| Crystal | Space group | System | Theory | Ionization potential [eV] |
|---|---|---|---|---|
| rhombohedral Ga2O3 (gallium(III) oxide) | R-3m, no. 166 | (10-14) face | ML-DFT (r2SCAN) | 7.26 |
| monoclinic Ba3 Ga3 N5(100) surface | C2/c, no. 15 | - | ML-DFT (r2SCAN) | 1.94 |